Properties predicted by machine learning for known or invented materials (not simulated directly).

1. intermetallic Pt3Al11 (Immm): ML-r2SCAN unscreened plasma frequency 3.9 eV
2. intermetallic Mn4Co3Ni (P4/mmm): ML-r2SCAN G 104 GPa
3. La2BiO2 (101) [I4/mmm] on top of Sr3SiO (100) [Pnma]: ML-r²SCAN+rVV10 with HSE06 band edges (remark: this method failed a lab check) electron Schottky barrier 0.7 eV
4. Li (110) [Im-3m]/ZrGe2 (021) [Cmcm] stack: ML-r²SCAN+rVV10 (remark: this method failed a lab check) interfacial work of separation 1.9 J/m²
5. interface of LaSc0.5Al0.5O3 with CaSnO3, pseudomorphic on KTaO3(001): an ML model of a dielectric-dependent hybrid + SOC (remark: this method failed a lab check) E_c(CaSnO3) - E_c(LaAl0.5Sc0.5O3) -2.2 eV
6. intermetallic Mg5InSn2 (Immm): ML-r2SCAN ΔH_f -0.1 eV per atom
7. Na5CoO2Te (P4/mmm): ML-HSE06 predicted VBM–CBM gap 2.5 eV
8. intermetallic Zr4V2Fe3 (Pm-3m): ML-r2SCAN G 47 GPa
9. KSbO(OH)4 (P-1), O vacancy, in the growth that favours it most: ML-r²SCAN with HSE06 band edges (remark: further charges may be stable) defect formation energy at mid-gap 1.1 eV
10. Cs2Te2O7 (C2/c): ML-r2SCAN G 16 GPa
11. amorphous silicon titanium oxide (Si0.79Ti0.21O2): ML-HSE06 (remark: a learned potential made the glass) predicted band gap E_g including band-tail states 5.1 eV
12. lanthanum manganese cobalt oxide (La4MnCo3O12) (P-1): ML-r²SCAN+U predicted VBM–CBM gap 0.3 eV
13. Bi2Ga3As3S3 (P3c1), temperature: 300: ML-r2SCAN κ_L (avg., isotopically pure, 300 K, r2SCAN-BTE) 4 W m⁻¹ K⁻¹
14. amorphous SiO2/HfO2 gate stack with 75% La–25% Sc oxide dipole layer: ML-r2SCAN (remark: a learned potential made the glass; this method failed a lab check; the HfO2 is largely crystalline) ΔVt -0.54 V
15. cesium silver iridium fluoride (Cs2AgIrF6) (Fm-3m): ML-HSE06 high-frequency dielectric constant 2.6
16. Mg12Te9Se2S (R3): ML-r²SCAN+rVV10 G 14 GPa